Surrogate-model predictions

Calculations on a Fe interstitial paired with a Fe interstitial in corundum (Al2O3) with ML-estimated DFT-HSE06 (remark: shallow levels aren't counted) yield a (+1/0) thermodynamic transition level above the valence band edge of 5.09 eV.
With ML-predicted DFT-HSE06, we obtain for Sn-site Nb paired with Sn-site La in tetragonal rutile SnO2 (remark: shallow levels aren't counted) a (+1/0) thermodynamic transition level above the valence band edge of 0.44 eV.
With ML-DFT-HSE06, we obtain for Si-site Na paired with Si-site Be in beta-Si3N4 (remark: shallow levels aren't counted) a (0/-1) thermodynamic transition level above the valence band edge of 1.16 eV.
With ML-predicted DFT-HSE06, we obtain for an O vacancy paired with Al-site Ti in rhombohedral perovskite LaAlO3 (remark: shallow levels aren't counted) a (+1/0) thermodynamic transition level above the valence band edge of 4.04 eV.